Surrogate-model predictions (not first-principles results).

| formula | symmetry | case | theory | ionization potential [eV] |
|---|---|---|---|---|
| PoBi2Te2As2SeS2 | R3m | (11-26) surface, from the bulk band edges | ML-r2SCAN+rVV10 | 4.91 |
| Sr3Sc4Al2Cd6O18 | Pc | (010) surface, from the bulk band edges | ML-DFT-HSE06 | 6.70 |
| RbAg2F3 | Pmmn | (301) surface, from the bulk band edges | ML-DFT-r2SCAN | 5.16 |
| (001)-oriented Cs3HSe2O8 surface | C2/c, #15 | from the bulk band edges | ML-DFT-HSE06 | 7.12 |
| (001)-oriented GeSeS surface | I41/amd, #141 | from the bulk band edges | ML-DFT-HSE06 | 6.45 |
| (01-11)-oriented Pb4Co2Cd6Rb3Cs9F36 surface | P-3m1, #164 | from the bulk band edges | ML-DFT-r2SCAN | 4.72 |
| (110)-oriented SnSrTe3 surface | C2/m, #12 | from the bulk band edges | ML-DFT-HSE06 | 5.48 |
| (11-20)-oriented In4ZnP4Se surface | R3m, #160 | from the bulk band edges | ML-DFT-HSE06 | 5.53 |
| (201)-oriented OsBiSr2O6 surface | C2/m, #12 | from the bulk band edges | ML-DFT-r2SCAN | 3.25 |
| rhodium(III) iodide (RhI3) | C2/m, #12 | (110) face, from the bulk band edges | ML-r2SCAN+rVV10 | 5.89 |
| (001)-oriented Nb3LaK3B2NO16 surface | P-1, #2 | from the bulk band edges | ML-DFT-HSE06 | 7.41 |
| (111)-oriented BaGeAs2S8 surface | C2/m, #12 | from the bulk band edges | ML-DFT-r2SCAN | 6.07 |